Surrogate-model predictions

Q: What does ML-estimated r2SCAN+rVV10 give for GaAs(110) with a BaNbO₃(100) overlayer (remark: this method failed a lab check: work of separation)?
A: The work of separation W_sep is 0.9 J m-2.

Task: estimate the ML-estimated r2SCAN+rVV10 result for Co₂FeAl(110) with an YPt₃(100) overlayer.
Answer: work of separation W_sep 4.1 J m-2